Values estimated by a neural network for real and hypothetical materials (not first-principles results).

With ML-r²SCAN with HSE06 band edges, we obtain for antisite C on the In sublattice (C_{In}) in AgIn(CO3)2 in No. 176 (under the most favorable growth conditions for the defect) (remark: further charges may be stable) a formation energy with Fermi level in mid gap of 2.89 eV.

With ML-DFT-r2SCAN, we obtain for YAgS2O8 in I-4 (remark: without LO-TO splitting) a highest zone-center phonon frequency of 1130 cm-1.

Calculations on amorphous Si92Sr8 oxide with an ML model of a learned potential yield a density of 2.38 g/cm³.

Calculations on melt-quenched amorphous Al0.94Sr0.06O0.895N0.383 with ML-r²SCAN+rVV10 (remark: a learned potential made the glass) yield a density of 3.21 g/cm³.